A machine-learned model estimated all of the following values to approximate the stated functional; they are not calculations or measurements. Some random noise has been added.

For an interstitial Fe atom and interstitial C in adjacent positions in the Cu2O lattice (remark: all defects neutral), the binding energy expected from estimated HSE06 is 2.2 eV.
For the F_N substitutional defect with one Zr atom in place of a host B atom as its nearest neighbour in bulk hexagonal BN, we find the estimated HSE06 neutral-pair binding energy (positive when the pair is more stable than its separate neutral parts) to be about 4.1 eV.
At the estimated HSE06 level, the binding energy for CeO2 containing Se substituting for O and one C atom in an interstitial position as nearest neighbours (remark: all defects neutral) is -0.2 eV.
For interstitial F paired with Ru at an interstitial site at nearest-neighbour distance in bulk 2H-MoS2, we find the estimated HSE06 binding energy (energy released when two neutral defects form a neutral pair) to be 2.05 eV.
Turning to the C-on-N substitution and a single Mn atom replacing B in adjacent positions in the cubic BN lattice, the estimated HSE06 pair binding strength (energy by which the neutral pair lies below its separate neutral constituents) amounts to about 2.23 eV.
We consider interstitial Co adjacent to C on the La sublattice in rhombohedral LaAlO3 (remark: all defects neutral), for which the estimated HSE06 binding energy is about 3.71 eV.
For the pair stabilization energy (energy saved by combining two neutral defects into a neutral complex) for one Al atom in an interstitial position immediately neighbouring a single Sc interstitial in InGaAs2 (P-4m2), the estimated HSE06 value is 0.6 eV.
Using estimated HSE06, we find that the pair stabilization energy (energy saved by combining two neutral defects into a neutral complex) for the first-neighbour pair formed by O at an interstitial site and Al at a site normally held by Mg in rock-salt MgO is 4.1 eV.
Going by estimated HSE06, the complex binding energy (sum of the two neutral formation energies minus that of the neutral pair) for a single Na atom replacing Ti in the first coordination shell of the Pd_Ti substitutional defect in tetragonal SrTiO3 should be about 0.7 eV.
With the estimated HSE06 functional, the defect binding energy (pair and separate parts all uncharged, positive means bound) for a pair of adjacent defects in hexagonal La2O3 comprising the Li_La substitutional defect and a single O vacancy works out to 5.6 eV.
Property: defect-pair binding energy; system: a defect pair in monolayer WS2 with the Br_S substitutional defect next to the Cl-on-S substitution (remark: all defects neutral); estimated HSE06 value: about 1.1 eV.
Modelling the W adatom directly beside the Ru adatom in monolayer MoSe2 with estimated HSE06, one finds that the pairing energy (isolated neutral defects minus neutral pair, positive if bound) is 2.8 eV.
